These calculated values have been blurred a little, so none is exact

{"compound": "wurtzite AlN", "system": "Be_Al-Y_Al complex", "method": "approximate HSE06", "charge-neutral pair binding energy [eV]": 0.26}
{"compound": "zinc-blende GaP", "system": "Mg_Ga-Te_P pair", "method": "approximate HSE06", "charge-conserving binding energy for Mg_Ga(-1) + Te_P(+1) → Mg_Ga–Te_P(0) [eV]": 0.8}
{"compound": "InGaZnO4", "system": "+3 state of interstitial Cr atoms, ordered crystalline, unpaired electrons: 3", "method": "approximate r2SCAN", "remark": "r2SCAN's barrier changed by +0.41 eV from the smaller supercell to the larger, so it may not be converged in the cell's size", "activation energy for migration (along [0 1 0]) [eV]": 1.14}
{"compound": "Ga2O3", "space_group": "C2/m", "system": "vacancy-mediated indium diffusion, β-phase, on Ga's site, paired with a vacancy of Ga, charge -3", "method": "approximate r2SCAN", "remark": "The r2SCAN search in the smaller supercell gave a path whose top lies 0.4 eV above this path's highest saddle in that same cell", "rate-limiting migration barrier (along [0 1 0]) [eV]": 1.56}
{"compound": "zinc-blende SiGe", "system": "P on the Si site paired with P replacing a Si atom, an ordered alloy", "method": "approximate HSE06", "remark": "P_Si–P_Si(0) can rearrange into a lower defect; P_Si–P_Si can rearrange into a lower defect; at or just beyond a band edge in HSE06", "thermodynamic charge transition level (+1/0) from the valence band [eV]": 1.54}
{"compound": "fluorite-type CoSi2", "system": "vacancy-mediated Mg_Co (V_Co partner)", "method": "approximate r2SCAN", "rate-limiting migration barrier (in all three dimensions) [eV]": 3.22}
{"compound": "ZnS", "space_group": "F-43m", "system": "He in interstitial configuration in charge state 0, zinc-blende", "method": "approximate r2SCAN", "kinetic barrier to long-range diffusion (in all three dimensions) [eV]": 0.8}
{"compound": "α-Al2O3", "system": "C on Al's site next to Cl on O's site", "method": "approximate HSE06", "remark": "C_Al–Cl_O(-4) can rearrange into a lower defect; C_Al–Cl_O(-4) has rearranged away from the named sites; C_Al–Cl_O(-4) may not be converged; C_Al–Cl_O can rearrange into a lower defect; the host may rearrange around C_Al(-3); the host may rearrange around Cl_O(-1)", "equilibrium binding energy at the conduction band's bottom [eV]": 5.88}
{"compound": "tetragonal SrTiO3", "space_group": "I4/mcm", "system": "Fe_Ti-V_O pair", "method": "approximate HSE06", "remark": "sensitive to the host's soft mode; the perfect host can distort, which the reference lacks", "energy released by the reaction Fe_Ti(-2) + v_O(+2) → Fe_Ti–v_O(0) [eV]": 0.6}
{"compound": "TiSi2", "space_group": "Fddd", "system": "migration of interstitial B, C54", "method": "approximate r2SCAN", "rate-limiting migration barrier (along [1 1 0]) [eV]": 1.8}
{"compound": "monoclinic HfO2", "system": "Ca_Hf-N_O complex", "method": "approximate HSE06", "binding energy at E_F = the conduction band's bottom [eV]": -1.1}
{"compound": "4H-SiC", "system": "C_Si-N_i complex", "method": "approximate HSE06", "remark": "C_Si–N_i(0) can rearrange into a lower defect; C_Si–N_i can rearrange into a lower defect; N_i can rearrange into a lower defect", "binding energy in the neutral charge state [eV]": 1.81}